Sc₃FeC₄ on an InGaAs₂(001) substrate by ML-DFT (r2SCAN) → interface energy -0.4 J/m²
W on a 6H-SiC(000-1) substrate by ML-DFT (r2SCAN) → interface energy 2.5 J/m²
YNi on a BAs(001) substrate by ML-DFT (r2SCAN) → interface energy -0.8 J/m²
Mg on an AlP(001) substrate by ML-DFT (r2SCAN) → interface energy 0.2 J/m²
RuO₂ on a CdTe(001) substrate by ML-DFT (r2SCAN) → interface energy -0.1 J/m²
Ti₃AlC₂ on a GaAs(100) substrate by ML-DFT (r2SCAN) → interface energy -0.8 J/m²
Zr on a CdTe(001) substrate by ML-DFT (r2SCAN) → interface energy -0.3 J/m²
Nb₂AlC on a Ga₂AsP(001) substrate by ML-DFT (r2SCAN) → interface energy 0.4 J/m²
NiAl on a Ge(111) substrate by ML-DFT (r2SCAN) → interface energy 1.1 J/m²
VH2 on InP(001) by ML-DFT (r2SCAN) → interface energy 0.9 J/m²
TaIr₃ on an AlGaSb₂(110) substrate by ML-DFT (r2SCAN) → interface energy 1.0 J/m²
ZrZn on an AlAs(110) substrate by ML-DFT (r2SCAN) → interface energy 0.4 J/m²